Output of a DFT surrogate for real and hypothetical materials (not simulated directly)

Within ML-r²SCAN shifted to the HSE06 gap, Te11MoO36 (space group Pmmm) is found to have a double refraction at long wavelengths of 0.04.

Tl2MnAs2S5 (space group P-1) was studied in ML-r²SCAN shifted to the HSE06 gap, where its double refraction at long wavelengths equals 0.19.

Within ML-r²SCAN shifted to the HSE06 gap, La4N2Se3 (space group Pnma) is found to have a double refraction at long wavelengths of 0.04.

Within ML-r²SCAN shifted to the HSE06 gap, BaCa3Si10Te6N12 (space group P1) is found to have a double refraction at long wavelengths of 0.10.

PVO3 (space group R-3) was studied in ML-r²SCAN+U shifted to the HSE06 gap, where its double refraction at long wavelengths equals 0.05.

C10H8Cu3I3N2S (space group P-1) was studied in ML-r²SCAN+rVV10 shifted to the HSE06 gap, where its double refraction at long wavelengths equals 0.3.

TlAg2AlF6 (space group R-3) was studied in ML-r²SCAN shifted to the HSE06 gap, where its double refraction at long wavelengths equals 0.018.

C14H10F3NaS4 (space group C2) was studied in ML-r²SCAN+rVV10 shifted to the HSE06 gap, where its double refraction at long wavelengths equals 0.4.